A fitted model's guesses for materials that may not exist

ML-r2SCAN meta-GGA predicts that As1 Rh6 Sn3 Sr1 (P-6m2) has an absorption of a small sphere in water (400 to 700 nm) of 16.1 μm²/μm³.

ML-r2SCAN meta-GGA gives B3 Ga2 Ho3 (I4cm) an absorption of a small sphere in water (400 to 700 nm) of 16.1 μm²/μm³.

ML-r2SCAN meta-GGA gives Ir6AgSi (P-6m2) an absorption of a small sphere in water (400 to 700 nm) of 10.5 μm²/μm³.

ML-r2SCAN meta-GGA predicts that Bi2 Mg1 P2 Pt7 (P21/m) has an absorption of a small sphere in water (400 to 700 nm) of 14.3 μm²/μm³.

ML-r2SCAN meta-GGA gives C2 P1 Si1 Zr4 (Pmmm) an absorption of a small sphere in water (400 to 700 nm) of 14.0 μm²/μm³.

ML-r2SCAN meta-GGA gives Ga1 Sc1 Ti1 Zn1 (F-43m) an absorption of a small sphere in water (400 to 700 nm) of 14.3 μm²/μm³.

ML-r2SCAN meta-GGA gives Al1 Nb1 Ti1 V1 (F-43m) an absorption of a small sphere in water (400 to 700 nm) of 10.3 μm²/μm³.

ML-r2SCAN meta-GGA gives Ni6 Si4 Tm1 (P-6m2) an absorption of a small sphere in water (400 to 700 nm) of 16.1 μm²/μm³.

ML-r2SCAN+rVV10 gives Ba2 In1 Ir1 (Cm) an absorption of a small sphere in water (400 to 700 nm) of 23.7 μm²/μm³.

ML-r2SCAN+rVV10 predicts that Hg4 Mg1 Te5 (R-3m) has an absorption of a small sphere in water (400 to 700 nm) of 9.7 μm²/μm³.

ML-r2SCAN meta-GGA gives Sr2Rh3IrHf4 (P-4m2) an absorption of a small sphere in water (400 to 700 nm) of 18.0 μm²/μm³.

ML-r2SCAN meta-GGA predicts that Hg1 Pd3 (P63/mmc) has an absorption of a small sphere in water (400 to 700 nm) of 18.6 μm²/μm³.

ML-r2SCAN meta-GGA gives Au2 In2 Pd1 (R-3m) an absorption of a small sphere in water (400 to 700 nm) of 19.1 μm²/μm³.

ML-r2SCAN meta-GGA predicts that Ge1 Mg2 Sn1 (P21/m) has an absorption of a small sphere in water (400 to 700 nm) of 8.16 μm²/μm³.

ML-r2SCAN meta-GGA gives Bi1 C2 P1 Ta4 (P-6m2) an absorption of a small sphere in water (400 to 700 nm) of 14.4 μm²/μm³.

ML-r2SCAN meta-GGA predicts that B1 Hf4 O1 (P2/m) has an absorption of a small sphere in water (400 to 700 nm) of 15.5 μm²/μm³.

ML-r2SCAN meta-GGA gives TiZrGeC (P-6m2) an absorption of a small sphere in water (400 to 700 nm) of 13.3 μm²/μm³.

ML-r2SCAN meta-GGA gives B2 C1 Ni2 Pr1 (I4/mmm) an absorption of a small sphere in water (400 to 700 nm) of 16.5 μm²/μm³.

ML-r2SCAN meta-GGA predicts that Zr12Ni4GeTe5 (P-62m) has an absorption of a small sphere in water (400 to 700 nm) of 14.1 μm²/μm³.

ML-r2SCAN meta-GGA predicts that Au4 Pd3 Ru1 (I4/mmm) has an absorption of a small sphere in water (400 to 700 nm) of 15.8 μm²/μm³.

ML-r2SCAN meta-GGA predicts that ScV6Si4 (P-6m2) has an absorption of a small sphere in water (400 to 700 nm) of 13.2 μm²/μm³.

ML-r2SCAN+rVV10 gives Ge32 Po1 Se31 (Pm-3m) an absorption of a small sphere in water (400 to 700 nm) of 6.67 μm²/μm³.

ML-r2SCAN meta-GGA gives Sr4Al (I4/m) an absorption of a small sphere in water (400 to 700 nm) of 47.8 μm²/μm³.

ML-r2SCAN meta-GGA gives In1 Pd2 Sb1 Zn4 (R3m) an absorption of a small sphere in water (400 to 700 nm) of 15.4 μm²/μm³.

ML-r2SCAN meta-GGA predicts that Co1 P2 Re3 (Ibam) has an absorption of a small sphere in water (400 to 700 nm) of 9.4 μm²/μm³.

ML-r2SCAN meta-GGA predicts that Nb1 Ni1 Pd1 Ru1 (Pmmm) has an absorption of a small sphere in water (400 to 700 nm) of 7.21 μm²/μm³.

ML-r2SCAN meta-GGA predicts that Sc2TeS (P63/mmc) has an absorption of a small sphere in water (400 to 700 nm) of 24.3 μm²/μm³.

ML-r2SCAN meta-GGA gives Ir1 Nb4 Ti4 (I4/mmm) an absorption of a small sphere in water (400 to 700 nm) of 12.4 μm²/μm³.

ML-r2SCAN meta-GGA predicts that Ca2 Ge4 In1 Mg1 Pd2 Pt2 (P-3m1) has an absorption of a small sphere in water (400 to 700 nm) of 22.8 μm²/μm³.

ML-r2SCAN meta-GGA gives Al2 Rh3 Sn1 (Cmmm) an absorption of a small sphere in water (400 to 700 nm) of 17.6 μm²/μm³.

ML-r2SCAN meta-GGA gives Ga1 Pt2 Zn5 (I4mm) an absorption of a small sphere in water (400 to 700 nm) of 16.4 μm²/μm³.

ML-r2SCAN meta-GGA predicts that Ba1 Sn4 Zn1 (Cmcm) has an absorption of a small sphere in water (400 to 700 nm) of 13.3 μm²/μm³.